Estimates for ideal, clean interfaces

Au(001) bonded to GeO2(0001) (quartz type) by ML-predicted r²SCAN+rVV10 (remark: this method failed a lab check: a work of adhesion's change between two substrates) => work of separation 0.43 J m-2
BAs(110) covered by TaGe2(10-10) by ML-predicted r²SCAN+rVV10 (remark: this method failed a lab check: work of separation) => work of separation 2.52 J m-2